Estimated by a model fitted to DFT

According to ML-estimated HSE06, the 1NN complex of the Si interstitial with a single C interstitial in diamond cubic Si (Fd-3m) (remark: shallow levels aren't counted) has a +1/0 level relative to the VBM of 0.57 eV.
According to ML-estimated HSE06, substitutional Ba on the Si site next to the Mg-on-Si substitution in α-quartz SiO2 (remark: shallow levels aren't counted) has a position of the -1/-2 level above the VBM of 3.8 eV.
At the ML-estimated HSE06 level, the first-neighbour pair formed by a vacancy on the Ga sublattice and the Ga vacancy in β-Ga2O3 (C2/m) (remark: shallow levels aren't counted) shows a ε(-3/-4) above the valence band maximum of 2.5 eV.
At the estimated HSE06 level, bromine replacing an oxygen atom next to a strontium atom occupying a hafnium site in polar orthorhombic HfO2 (remark: shallow levels aren't counted) shows a ε(+4/+3) above the valence band maximum of 0.35 eV.
According to ML-estimated r2SCAN, N on interstitial sites in charge state -3 in litharge-type SnO has a migration barrier of 1.29 eV.
At the ML-r2SCAN level, the 0 state of the interstitial W atom in zinc-blende CdTe shows a hopping barrier for long-range diffusion of 0.83 eV.
According to ML-HSE06, Cu at an interstitial site as a nearest neighbour of the Mo-on-Ge substitution in quartz-type GeO2 has a binding energy for Mo_Ge(0) + Cu_i(+1) → Mo_Ge–Cu_i(+1) of 0.54 eV.
At the surrogate HSE06 level, chlorine in place of one silicon atom paired with tellurium replacing a carbon atom in 4H-SiC shows a binding energy (positive if they attract) (Cl_Si(+2) + Te_C(+2) → Cl_Si–Te_C(+4)) of -0.94 eV.
According to surrogate HSE06, Cl replacing an As atom next to Cl in place of one As atom in zinc-blende GaAs has a neutral complex dissociation energy of 0.7 eV.
At the ML-estimated HSE06 level, a complex of Be replacing an Al atom and a vacant O site in theta-Al2O3 shows a binding energy evaluated at the conduction band's bottom of 0.16 eV.
According to ML-HSE06, Li at an interstitial site as a nearest neighbour of a single N atom replacing P in zinc-blende InP has a binding energy (positive if they attract) (N_P(0) + Li_i(+1) → N_P–Li_i(+1)) of 0 eV.
According to estimated r2SCAN, the Cr interstitial in charge state +6 in Hf0.5Zr0.5O2 in hafnia's polar orthorhombic form, with Hf and Zr in alternate (001) planes has a diffusion barrier of 2.34 eV.
According to estimated HSE06, vacancy-mediated S diffusion in La2O3 (P-3m1) (hexagonal, on O's site, paired with a vacancy of O, charge -2) has a hopping barrier for long-range diffusion of 2.98 eV.
According to ML-HSE06, the first-neighbour pair formed by an interstitial Cu atom and one Te atom in place of a host O atom in monoclinic ZrO2 (remark: shallow levels aren't counted) has a E(+6/+4) − E_VBM of 0.79 eV.
According to ML-HSE06, interstitial F next to interstitial Fe in bulk 2H-WSe2 (remark: shallow levels aren't counted) has a ε(+1/0) measured down from the conduction band edge of 0.64 eV.
At the ML-predicted HSE06 level, a complex of a Re_Mo substitution and a Sc_Mo substitution in molybdenite (MoS2) (P63/mmc) shows a binding energy for E_F pinned at mid-gap of 0.93 eV.